Estimates from a network trained on simulations for materials that may not exist:

tetragonal CuGeTeSe (P4mm) by ML-r2SCAN+rVV10 -> density of states at the Fermi level with spin-orbit coupling 0.350 per eV per atom